Estimates, from a fitted model

# ML-estimated linear thermal expansion coefficient [×10⁻⁶ K⁻¹]; ML-estimated bulk modulus [GPa]; ML-estimated enthalpy of formation [eV/atom]
AsGa₆ | 14.7 55 -0.09